Output of a DFT surrogate for materials that may not exist (not first-principles results).

With ML-DFT (r2SCAN), we obtain for orthorhombic InMg3P3 (space group Pnma, No. 62) an incompressibility of 58 GPa.

Calculations on cubic RuMn4W(110) (space group F-43m, No. 216) with ML-DFT (r2SCAN) yield a γ_surf of 2.4 J/m^2.

Calculations on triclinic BiLu3Ca2Si2O12 (space group P1, No. 1) with ML-hybrid DFT (HSE06) yield an estimated E_gap of 4.9 eV.

Calculations on orthorhombic SrAgK2Cl5(151) (space group Cmc21, No. 36) with ML-r2SCAN+rVV10 yield an IP of 5.7 eV.

Calculations on MgAg6Bi3F29 (space group P3m1) with ML-DFT (r2SCAN) yield an effective mass (holes) of 8 m_e.

Calculations on tetragonal AlIr5Mg2B2(101) (space group P4/mbm, No. 127) with ML-DFT (r2SCAN) yield a work function of 4.3 eV.

Calculations on orthorhombic HfPa2B2(100) (space group Cmmm, No. 65) with ML-DFT (r2SCAN) yield a work function of 3.2 eV.

With an ML model of a dielectric-dependent hybrid with spin–orbit coupling, we obtain for the β-AlIn0.25Ga0.75O3/β-Al1.25In0.5Ga0.25O3 interface, pseudomorphic on β-Al0.75In0.5Ga0.75O3(−201) (remark: this method failed a lab check) a conduction band offset E_c(β-Al1.25In0.5Ga0.25O3) − E_c(β-AlIn0.25Ga0.75O3) of 0.1 eV.